Surrogate-model predictions

monoclinic Pd5B2(100)/AuCu3-type TmIn3(111); ML-predicted r²SCAN+rVV10; work of separation 2.83 J/m²
rhombohedral HgIn(01-12)/tetragonal Sr2Nb5O9(001); ML-predicted r²SCAN+rVV10; work of separation 1 J/m²
Pnma ZrPtGe(100) on Pnma PtGe(001); ML-predicted r²SCAN+rVV10; work of separation 3.34 J/m²
orthorhombic IrSi(011)/4H SiC(11-20); ML-predicted r²SCAN+rVV10 (remark: this method failed a lab check: work of separation); work of separation 2.87 J/m²
rhombohedral Ni3Se2(10-11)/TiO2(112) (I41/amd); ML-predicted r²SCAN+rVV10 (remark: this method failed a lab check: work of separation); work of separation 0.4 J/m²
B20 PdGa(100)/tetragonal Nb5Se4(110); ML-predicted r²SCAN+rVV10; work of separation 1.36 J/m²
hexagonal Hf2S(0001)/tetragonal Zr2Ni(110); ML-predicted r²SCAN+rVV10; work of separation 3.61 J/m²
mullite-type Bi2Al4O9(100)/cubic Rb2S(110); ML-predicted r²SCAN+rVV10; work of separation 0.9 J/m²